Estimates, from a fitted model

# ML-estimated indentation hardness [gigapascals]; ML-estimated shear modulus [GPa]; ML-estimated bulk modulus [GPa]
CrP6 = 6.6 54 74
RbLiCuCl4 = 1.16 7.8 18.7
Zr1.67Nb0.33AlC = 6.0 101 137
Nb0.15Ti0.168Mn0.672Cr2.01 = 10.9 95 183
BaBi2NaO12Ta3 = 6.0 67 112
SrInAgO3 = 5.1 39.2 109
CoCrC2 = 14.6 137 250
Ni0.4Fe0.4Ti0.08Cr0.12 = 3.05 73 167
TiHfC3Mo = 25.2 189 265
As4Pd5 = 3.81 30.0 130
TiTbSi4 = 9.1 85 114
Mn4La3Ge4 = 4.44 43.4 73
Ca2CrAgS4 = 2.48 31.6 63
Pt2CsS3 = 1.85 12.1 29.5
Rh3Bi = 2.42 66 183
Zr2GeC = 4.59 94 167